crystal & space group & case & theory & remark & result \\
\hline
cubic Ta$_3$Ga(321) surface & Pm$\bar{3}$n & - & ML-r2SCAN meta-GGA & - & specific surface energy 2.30 J/m2 \\
CrPd5S & R3c & - & ML-r2SCAN meta-GGA & - & formation energy per atom -0.20 eV/atom \\
monolayer phosphorene on Ru(0001) & - & - & ML-r²SCAN+rVV10 with HSE06 band edges & this method failed a lab check & n-SBH 0.51 eV \\
orthorhombic SnGe$_2$Se$_2$S & Pnma & germanium diffusion via vacancies, ion charge: 3, path: the easiest & ML-HSE06 on a learned potential's paths & - & E$_m$ 0.93 eV \\